monoclinic CuCa3Ge3 (C2/m) was studied in ML-DFT (r2SCAN), where its estimated band gap Eg equals 0.00 eV.
Within ML-DFT (r2SCAN), a dilute Ag solute in In (Fd-3m) is found to have an enthalpy of solution from the pure element of 0.36 eV.
Within ML-DFT (r2SCAN), AlF3 (Fd-3m) is found to have a static εr of 4.16.
the CdS (0001)–PdBi2 interface was studied in ML-DFT (r2SCAN), where its interface energy per unit area equals 0.45 J m⁻².
AcGa37As35 (P3) was studied in ML-r2SCAN+rVV10, where its plasma frequency ωp equals 1.67 eV.
a film of Ru3N on a-HfO2 was studied in ML-DFT (r2SCAN) (remark: a learned potential made the glass; this method failed a lab check), where its EWF equals 4.38 eV.
CaSi3 on amorphous Al2O3 was studied in ML-DFT (r2SCAN) (remark: a learned potential made the glass), where its unrelaxed work of adhesion equals 1.69 J m⁻².
the (111) cubic Al3Nb3C surface (Fd-3m) was studied in ML-BEEF-vdW, on RPBE's structures, where its ΔE_ads of O* (DFT, BEEF-vdW) equals -2.30 eV.